Approximate values from a learned model for known or invented materials.

At the ML-r2SCAN+rVV10 level, amorphous Zr89Al11 oxynitride with 28% N (remark: a learned potential made the glass) shows an energy of formation of -3.02 eV per atom.

At the ML-r2SCAN+rVV10 level, a VTe<sub>2</sub> contact to 1L-BiOBr shows an energy per unit area to separate the interface into unrelaxed slabs of 0.23 J/m2.

At the ML-r2SCAN+rVV10 level, calcioaravaipaite (Ca<sub>2</sub>PbAlF<sub>9</sub>) shows a G of 35.9 GPa.

According to ML-r2SCAN+rVV10 with HSE06 band edges, a bcc Nb(110)/cubic PbSe(100) Schottky contact (remark: this method failed a lab check) has an n-type Schottky barrier height of -0.05 eV.